A fitted model's guesses for materials that may not exist (not simulated directly):

ML-LDA run on LaUTaTiC4 in I4_1md, (110)-oriented surface finished: E_surf = 1.36 J/m2
ML-r2SCAN+rVV10 run on Rb2CdSiSe4 in I-42m, (001)-oriented surface finished: E_surf = 0.39 J/m2
ML-r2SCAN+rVV10 run on Pb(BF4)I in Pmn2_1, (121)-oriented surface finished: E_surf = 0.29 J/m2
ML-r2SCAN run on Sn2C in P43212, (101) surface finished: E_surf = 0.60 J/m2